Q: What does ML-r²SCAN give for a (0001)-oriented rhombohedral SiB3N4 surface in R-3m?
A: The ionization energy is 5.93 eV.

Task: estimate the ML-r²SCAN result for the (010) surface of CsTiON in Pca21.
Answer: surface energy 0.20 J/m²

Task: estimate the ML-r²SCAN result for Ba4Ta2O9 in P321.
Answer: static dielectric constant 16.1

Task: estimate the ML-r²SCAN result for tetragonal HgSc2S4 in P4/mmm.
Answer: bulk modulus 77 GPa

Task: estimate the ML-r²SCAN result for a neutral vacancy on the O sublattice (V_O) in monoclinic CsCaWReO8 in P2/c (O-rich).
Answer: formation energy 3.92 eV

Q: What does ML-r²SCAN+U on a learned potential's paths give for V_Ba migration in triclinic BaMo(PO4)2 in P-1 (ion charge: 2, path: the easiest)?
A: The migration barrier is 1.75 eV.

Q: What does ML-GGA-PBEsol give for SrIr4Ga6 in P-6m2?
A: The phonon-limited resistivity at 300 K is 33.5 μΩ cm.

Task: estimate the ML-r²SCAN result for a (123) slab of nickelphosphide (Ni3P).
Answer: work function 4.92 eV

Task: estimate the ML-r²SCAN result for a neutral vacancy on the Ba sublattice (V_Ba) in cubic Ba2YAuO6 in Fm-3m (Ba-rich).
Answer: formation energy 9.51 eV

Task: estimate the ML-r²SCAN result for tetragonal Ni2RhPt in I4/mmm.
Answer: predicted band gap 0.00 eV

Task: estimate the ML-r²SCAN+U result for rhombohedral Co3TeO6 in R3 (remark: without LO-TO splitting).
Answer: highest zone-center phonon 677 cm⁻¹

Q: What does ML-r²SCAN give for cubic Mg4PtZn in F-43m?
A: The formation energy is -0.41 eV per atom.